These calculated values have been blurred a little, so none is exact

According to approximate hybrid DFT (HSE06), a complex of a hydrogen interstitial and a nitrogen interstitial in monoclinic hafnium oxide (P2_1/c) (remark: H_i–N_i(-2) can rearrange into a lower defect; the host may rearrange around H_i–N_i(-2); the host may rearrange around H_i–N_i(-4); H_i–N_i(-4) may not be converged; H_i–N_i can rearrange into a lower defect) has a transition level above valence band (-2/-4) of 4.55 eV.